Estimates, from a fitted model

For each compound: ML-estimated bandgap [eV]; ML-estimated bulk modulus [GPa]; ML-estimated melting point [K]
Bi1.2Sb0.8Se3 = 0.80, 36.5, 954
ZnYRbSe₃ = 2.52, 28.6, 1438
GdNaSe₂ = 3.02, 39.8, 1669
RbInHgI6 = 2.36, 10.9, 589
Sm₃BaCs₉I₁₈Br₂ = 3.78, 11.1, 922
CsHg₀.₁₂Cd₃.₈₈Ga₅S₁₂ = 3.04, 38.2, 1269
KGeCl₃ = 3.91, 12.6, 474
Mg₀.₉₅Ca₀.₀₅MnIr₂O₆ = 0.71, 188, 1552
LiBC₀.₇N₀.₃ = 1.82, 105, 1624
As2S = 1.77, 13.3, 632
ZnCs₂Te₂ = 3.12, 15.6, 1025
NaPrSe2O8 = 4.62, 66, 1108
Al₀.₄₄Sc₁.₅₆HgSe₄ = 1.26, 62, 1412
Na₀.₅₆K₀.₄₄Ag₂PS₄ = 2.87, 43.8, 965
Al0.41In0.59P = 2.28, 77, 1452
Fe₂Ba₃S₄F₄ = 1.53, 53, 1332